Machine-learning estimates, not calculations

Compound; Functional; Remark; Ideal work of separation [J/m2]
cubic NdCd(100) with a cubic Ta(110) overlayer; ML-predicted r2SCAN+rVV10; -; 2.9
hexagonal CuI(11-20) with a rhombohedral RbTmO2(10-14) overlayer; ML-predicted r2SCAN+rVV10; -; 0.6
rhombohedral YOF(0001) with a tetragonal ScPO4(100) overlayer; ML-predicted r2SCAN+rVV10; -; 0.6
tetragonal Co2B(211) with a tetragonal VNi3(001) overlayer; ML-predicted r2SCAN+rVV10; -; 5.5
orthorhombic ZrGeTe4(010) with a tetragonal MnGa(001) overlayer; ML-predicted r2SCAN+rVV10; this method failed a lab check: work of separation; 1.5
cubic CdF2(110) with an orthorhombic CaSnO3(010) overlayer; ML-predicted r2SCAN+rVV10; -; 1.6
rhombohedral CuGaO2(01-12) with a tetragonal CaHBr(001) overlayer; ML-predicted r2SCAN+rVV10; -; 0.3
Sc(0001) bonded to lithiophosphate-structured Li3PO4(110); ML-predicted r2SCAN+rVV10; this method failed a lab check: a work of adhesion's change between two substrates; 0.9
orthorhombic Cu2HgSiSe4(010) with an orthorhombic ZrTe5(010) overlayer; ML-predicted r2SCAN+rVV10; this method failed a lab check: work of separation; 0.3
tetragonal XeF2(101) with a tetragonal YSi2(001) overlayer; ML-predicted r2SCAN+rVV10; this method failed a lab check: work of separation; 2.8
orthorhombic BaCu2Se2(101) with a cubic YbPd(111) overlayer; ML-predicted r2SCAN+rVV10; this method failed a lab check: work of separation; 1.7
cubic YZn(100) with a tetragonal CoPt(001) overlayer; ML-predicted r2SCAN+rVV10; -; 3.9
P63/mmc ScTe(10-10) on I41md NbP(101); ML-predicted r2SCAN+rVV10; -; 1.1
P21/m Nb2Se3(10-1) on P213 OsSi(100); ML-predicted r2SCAN+rVV10; this method failed a lab check: work of separation; 1.6
InSe(0001) (P-6m2) with an orthorhombic Ag2BaSnSe4(010) overlayer; ML-predicted r2SCAN+rVV10; -; 0.2
Fm-3m Co2FeAl(110) on F-43m CdTe(110); ML-predicted r2SCAN+rVV10; this method failed a lab check: work of separation; 1.3
hexagonal YSi2(11-20) with a cubic PdGa(111) overlayer; ML-predicted r2SCAN+rVV10; -; 2.7
Fm-3m ScS(100) on F-43m HoNiSb(110); ML-predicted r2SCAN+rVV10; this method failed a lab check: work of separation; 1.3
C2/m AlNbO4(20-1) on Pbca ZnAs(010); ML-predicted r2SCAN+rVV10; -; 0.4
orthorhombic CsO(011) with an orthorhombic ZrSi2(010) overlayer; ML-predicted r2SCAN+rVV10; this method failed a lab check: work of separation; 0.5
trigonal Nd2O3(0001) with a cubic NdB6(111) overlayer; ML-predicted r2SCAN+rVV10; this method failed a lab check: work of separation; 1.1
orthorhombic CaSO4(100) with a rhombohedral Y2C(0001) overlayer; ML-predicted r2SCAN+rVV10; this method failed a lab check: work of separation; 0.8
R-3c NaNO3(10-14) on R-3m RbLuO2(10-14); ML-predicted r2SCAN+rVV10; -; 0.6
cubic PrB6(111) with a cubic LaS(100) overlayer; ML-predicted r2SCAN+rVV10; -; 1.2